ML-r²SCAN gives Ti3AlC2 (P6_3/mmc) an elastic constant C11 of 388 GPa.